At the ML-r2SCAN+rVV10 with HSE06 band edges level, 1L-GeSe on an Ag(110) electrode (remark: this method failed a lab check) shows an n-type Schottky barrier height of 0.7 eV.
At the ML-r2SCAN+rVV10 level, amorphous K<sub>36.9</sub>B<sub>19.9</sub>O<sub>33.3</sub>N<sub>9.9</sub> (remark: a learned potential made the glass) shows a formation energy relative to the pure elements of -1.9 eV per atom.
At the ML-DFT (r2SCAN) level, Tm<sub>5</sub>Mg<sub>24</sub> (space group I-43m, no. 217) shows an elastic shear modulus of 22 GPa.
According to ML-DFT (r2SCAN), V<sub>4</sub>AuGaC<sub>2</sub> (space group P-6m2, no. 187) has an elastic shear modulus of 111 GPa.
At the ML-DFT (r2SCAN) level, SrEr6Nb3InCo8 (space group P-1) shows a bare plasma frequency ω<sub>pl</sub> of 1.8 eV.
At the ML-HSE06 + spin-orbit coupling level, the junction between Ga<sub>0.875</sub>In<sub>0.125</sub>As and Ga<sub>0.375</sub>Al<sub>0.625</sub>As on a (001) GaAs<sub>0.0625</sub>Sb<sub>0.9375</sub> substrate (remark: this method failed a lab check) shows a valence band lineup (first layer measured from the second layer) of 0.3 eV.
According to ML-r2SCAN+rVV10, monolayer HfS2 on Co(10-10) has an unrelaxed separation energy per unit area of 1.4 J/m².
At the ML-DFT (r2SCAN) level, the (110) surface of Ti7SSnO (space group C2221) shows a surface energy of 1.8 J/m².
At the ML model of the study of adsorption in HSE06+D4 (starting from r2SCAN's structures) level, the (301) surface of Ga8Au (space group I4/mmm) shows an adsorption energy ΔE_O calculated with HSE06+D4 of 0.1 eV.
According to ML-DFT (r2SCAN), WNi6Al (space group P4/mmm) has a bulk elastic modulus of 236 GPa.
At the ML-r2SCAN+rVV10 level, amorphous Ba<sub>21</sub>Si<sub>19.4</sub>O<sub>59.7</sub> (remark: a learned potential made the glass) shows a Young modulus of 51 GPa.
At the ML-r2SCAN+rVV10 level, a (110)-oriented HfPtTe surface (space group F-43m, no. 216) shows a surface energy of 1.0 J/m².